ML estimates for known or invented materials:

With ML-DFT-r2SCAN, we obtain for AuF5Hg (space group P-1, no. 2) (300 K) an isotopically pure lattice thermal conductivity of 1.1 W/(m K). Calculations on GeO4Sr2 (space group Imma, no. 74) with ML-DFT-r2SCAN yield a mean lattice thermal conductivity with one isotope of each element at 300 K by the Boltzmann equation in r2SCAN of 3.0 W/(m K). With ML-DFT-r2SCAN, we obtain for GeSSc2Te5 (space group P-1, no. 2) (300 K) an isotopically pure lattice thermal conductivity of 1.4 W/(m K). Calculations on Rb2Pt(OH)6 (space group P-3) (at 300 K) with ML-r²SCAN+rVV10 yield an isotopically pure lattice thermal conductivity of 2.6 W/(m K). Calculations on Li4LuMgP3 (space group R3m) (at 300 K) with ML-r²SCAN+rVV10 yield an isotopically pure lattice thermal conductivity of 3 W/(m K). Calculations on Ge3Sc4 (space group I-43d, no. 220) (300 K) with ML-DFT-r2SCAN yield an isotopically pure lattice thermal conductivity of 6 W/(m K). With ML-DFT-r2SCAN, we obtain for SrSmAlO4 (space group I4mm) a mean lattice thermal conductivity with one isotope of each element at 300 K by the Boltzmann equation in r2SCAN of 8 W/(m K). Calculations on SmAg3Te3 (space group C2/c) (temperature: 300) with ML-r²SCAN+rVV10 yield a mean lattice thermal conductivity with one isotope of each element at 300 K by the Boltzmann equation in r2SCAN of 0.5 W/(m K). Calculations on HgTe3Zn2 (space group Cmc21, no. 36) (temperature: 300) with ML-DFT-r2SCAN yield a mean lattice thermal conductivity with one isotope of each element at 300 K by the Boltzmann equation in r2SCAN of 1.9 W/(m K). With ML-DFT-r2SCAN, we obtain for AlGdO3 (space group P63cm, no. 185) a mean lattice thermal conductivity with one isotope of each element at 300 K by the Boltzmann equation in r2SCAN of 9 W/(m K). Calculations on Cr2Li3NpS6 (space group C2/m, no. 12) (300 K) with ML-DFT-r2SCAN yield an isotopically pure lattice thermal conductivity of 3.0 W/(m K). With ML-r²SCAN+rVV10, we obtain for BeS3Sr2 (space group Pnma, no. 62) a mean lattice thermal conductivity with one isotope of each element at 300 K by the Boltzmann equation in r2SCAN of 2.7 W/(m K). Calculations on AsMgNaSb (space group Pna21, no. 33) (temperature: 300) with ML-DFT-r2SCAN yield a mean lattice thermal conductivity with one isotope of each element at 300 K by the Boltzmann equation in r2SCAN of 1.3 W/(m K). With ML-r²SCAN+rVV10, we obtain for ORa (space group Fm-3m, no. 225) (300 K) an isotopically pure lattice thermal conductivity of 4 W/(m K). With ML-DFT-r2SCAN, we obtain for Hf4Mg3N10Te2Th3 (space group R-3m, no. 166) a mean lattice thermal conductivity with one isotope of each element at 300 K by the Boltzmann equation in r2SCAN of 9 W/(m K). With ML-DFT-r2SCAN, we obtain for BaEuOS (space group P63mc, no. 186) (300 K) an isotopically pure lattice thermal conductivity of 4 W/(m K). With ML-DFT-r2SCAN, we obtain for Na2SiSe3 (space group Cmc21) (at 300 K) an isotopically pure lattice thermal conductivity of 0.9 W/(m K). With ML-DFT-r2SCAN, we obtain for Al2As2O7Sr (space group R32, no. 155) a mean lattice thermal conductivity with one isotope of each element at 300 K by the Boltzmann equation in r2SCAN of 4 W/(m K). Calculations on GeHfO5SSr2 (space group I-4c2, no. 120) (300 K) with ML-DFT-r2SCAN yield an isotopically pure lattice thermal conductivity of 4 W/(m K). Calculations on LaO24Se12Y (space group P1, no. 1) (temperature: 300) with ML-DFT-r2SCAN yield a mean lattice thermal conductivity with one isotope of each element at 300 K by the Boltzmann equation in r2SCAN of 0.7 W/(m K). With ML-r²SCAN+rVV10, we obtain for CoGe2OS4 (space group P-1, no. 2) a mean lattice thermal conductivity with one isotope of each element at 300 K by the Boltzmann equation in r2SCAN of 7 W/(m K). With ML-r²SCAN+U, we obtain for NiNb2Te2O10 (space group P-1) (at 300 K) an isotopically pure lattice thermal conductivity of 3 W/(m K). With ML-DFT-r2SCAN, we obtain for Ag2Zn2TeO6 (space group C2/m) (at 300 K) an isotopically pure lattice thermal conductivity of 6 W/(m K). With ML-r²SCAN+rVV10, we obtain for GeS2 (space group P63mc, no. 186) a mean lattice thermal conductivity with one isotope of each element at 300 K by the Boltzmann equation in r2SCAN of 10 W/(m K). With ML-DFT-r2SCAN, we obtain for ORb2Se2Ti (space group P21/c, no. 14) (300 K) an isotopically pure lattice thermal conductivity of 0.7 W/(m K). Calculations on ErLi8Tb3Te16Y4 (space group C2/c, no. 15) with ML-DFT-r2SCAN yield a mean lattice thermal conductivity with one isotope of each element at 300 K by the Boltzmann equation in r2SCAN of 1.4 W/(m K). With ML-DFT-r2SCAN, we obtain for BLi3S3 (space group Pnma, no. 62) (300 K) an isotopically pure lattice thermal conductivity of 2.8 W/(m K). Calculations on K2O5Ti2 (space group Pbcn, no. 60) with ML-DFT-r2SCAN yield a mean lattice thermal conductivity with one isotope of each element at 300 K by the Boltzmann equation in r2SCAN of 1.8 W/(m K). With ML-DFT-r2SCAN, we obtain for AsOSbSr4 (space group I4mm, no. 107) (300 K) an isotopically pure lattice thermal conductivity of 1.8 W/(m K). Calculations on Ag2Bi2CuF19Ni2Os (space group P-1, no. 2) (300 K) with ML-r²SCAN+U yield an isotopically pure lattice thermal conductivity of 0.9 W/(m K). With ML-r²SCAN+rVV10, we obtain for Co2Cs2PdSe4 (space group Aea2, no. 41) a mean lattice thermal conductivity with one isotope of each element at 300 K by the Boltzmann equation in r2SCAN of 0.9 W/(m K). Calculations on O6Sc3Tm (space group C2, no. 5) (300 K) with ML-DFT-r2SCAN yield an isotopically pure lattice thermal conductivity of 10 W/(m K).